Estimates, from a fitted model

# ML-estimated lattice constant a [Å]
TiMnBi$_{0.9}$Sm$_{0.1}$PbO$_{6}$ (space group P4mm) = 3.880
K$_{6}$Cl$_{4}$O (space group R-3c) = 9.56
SrCd5Bi4 (space group P-3m1) = 5.079
Rb2Se19Mo15 (space group R-3c) = 10.07
Ta$_{0.3}$Se$_{0.7}$AlNi$_{2}$ (space group Fm-3m) = 7.39
Mn$_{3}$Ir$_{0.73}$Co$_{0.27}$Ge (space group P2$_{1}$3) = 6.70
SrIr$_{0.12}$Rh$_{1.88}$ (space group Fd-3m) = 8.26
Fe$_{2.82}$Al$_{0.05}$O$_{3.6}$S$_{0.4}$ (space group Fd-3m) = 8.57